Calculated results with some random noise added

[approximate HSE06] monoclinic hafnium(IV) oxide, V_O–V_O pair: charge-state transition level (-2/-3) referenced to the VBM = 5.46 eV